Machine-learning estimates, not calculations

## hafnium dioxide (HfO2) in Pca2_1, O monovacancy next to W replacing Hf (VO–WHf)
ML-estimated HSE results
pairing energy (energy cost of separating the pair) for W_Hf^{•} + V_O^{••} ⇌ (W_Hf–V_O)^{•••}: 0.13 eV

## HfZrO4 in Pc, P on Zr's site next to Ti on Hf's site, an ordered alloy
estimated HSE results
pairing energy (energy cost of separating the pair) for P_Zr^{••} + Ti_Hf^{•} ⇌ (P_Zr–Ti_Hf)^{•••}: 0.28 eV

## beryllium monoxide (BeO) in P6_3mc, diffusion of interstitial Au, wurtzite, q=-1
ML-predicted HSE results
migration barrier: 1.16 eV

## diamond cubic Si in Fd-3m, interstitial H next to interstitial Ni
ML-predicted HSE results
pairing energy (energy cost of separating the pair) for H_i^{•} + Ni_i^{×} ⇌ (H_i–Ni_i)^{•}: 0.26 eV

## wurtzite gallium mononitride in P6_3mc, interstitial K next to Si replacing N (K_i–Si_N)
estimated HSE results
pairing energy (energy cost of separating the pair) for Si_N^{•} + K_i^{•} ⇌ (Si_N–K_i)^{••}: -0.02 eV

## La2O3 in P-3m1, Pd migration by the interstitial mechanism, hexagonal, charge 0
ML-predicted r²SCAN results
migration barrier: 0.68 eV

## m-zirconium oxide, Ba replacing Zr next to Al replacing Zr (BaZr–AlZr)
surrogate HSE results
remark: shallow levels aren't counted
(1-/3-) thermodynamic transition level below the conduction band edge: 2.96 eV

## alpha-quartz silicon(IV) oxide, Li replacing Si next to Al replacing Si (LiSi–AlSi)
estimated HSE results
pairing energy (energy cost of separating the pair) for neutral pair from neutral constituents: 2.19 eV

## β-gallia, Nb replacing Ga next to Ca replacing Ga (NbGa–CaGa)
ML-predicted HSE results
pairing energy (energy cost of separating the pair) for Ca_Ga′ + Nb_Ga^{•} ⇌ (Ca_Ga–Nb_Ga)^{×}: 0.54 eV

## ZB gallium monoarsenide, interstitial Ni next to Zn replacing Ga (Ni_i–Zn_Ga)
surrogate HSE results
pairing energy (energy cost of separating the pair) for Zn_Ga′ + Ni_i^{×} ⇌ (Zn_Ga–Ni_i)′: 0.17 eV

## yttrium oxide fluoride (YOF) in R-3m, diffusion of interstitial Ti, rhombohedral, q=+4
ML-predicted r²SCAN results
migration barrier: 2.27 eV

## zinc-blende gallium(III) antimonide in F-43m, Fe replacing Ga next to Cl replacing Sb (FeGa–ClSb)
estimated HSE results
remark: shallow levels aren't counted
(1+/0) thermodynamic transition level above the valence band edge: 0.62 eV

## α-quartz GeO2 in P3121, Ge on O's site next to Zn on Ge's site
surrogate HSE results
remark: shallow levels aren't counted
(2+/1+) thermodynamic transition level below the conduction band edge: 2.81 eV

## rutile titanium(IV) oxide, interstitial vanadium next to interstitial Mn
ML-HSE results
pairing energy (energy cost of separating the pair) for Mn_i^{••} + vanadium_i^{••} ⇌ (Mn_i–vanadium_i)^{••••}: 0.19 eV

## zinc-blende AlAs in F-43m, P on Al's site next to interstitial Cu
estimated HSE results
pairing energy (energy cost of separating the pair) for P_Al^{••} + Cu_i^{•} ⇌ (P_Al–Cu_i)^{•••}: -0.67 eV

## α-Al2O3 in R-3c, Zn on Al's site next to interstitial Co
estimated HSE results
pairing energy (energy cost of separating the pair) for Zn_Al′ + Co_i^{••} ⇌ (Zn_Al–Co_i)^{•}: 1.22 eV